Calculated results with some random noise added

[approximate HSE06] 4H-silicon carbide in P6_3mc, P_C-Ga_Si associate (remark: at or just beyond a band edge in HSE06): (0/+) level relative to the valence band maximum = 0.12 eV
[approximate HSE06] sapphire (aluminum oxide), Si_Al-Ge_Al associate: (2−/0) level relative to the valence band maximum = 7.08 eV